Formula, Symmetry, Functional, Static relative permittivity
Ta3SBr7, Cm, ML-r2SCAN and r2SCAN+rVV10, 8
lanthanum indium nitride La3InN4, "Cm, No. 8", ML-DFT-r2SCAN, 23
calcium palladium oxide CaPdO3, "Pnma, No. 62", ML-DFT-r2SCAN, 25
Ag1 O7 Pt2 Ta1, "C2/m, No. 12", ML-r2SCAN and r2SCAN+rVV10, 17
As4 Ge3, "Fd-3m, No. 227", ML-DFT-r2SCAN, 19
Cr2(PO4)Br, P21/c, ML-r2SCAN+U and HSE06, 9
As2 Cs1 S3, "Pmmn, No. 59", ML-r2SCAN and r2SCAN+rVV10, 8
YbZr2BiP2O12, P21/c, ML-DFT-r2SCAN, 20